# Estimates from a network trained on simulations (not first-principles results)

[ML-r²SCAN] La₂IrPd [No. 11]: spectral reflectance R(λ) at 450 nm = 51.7 %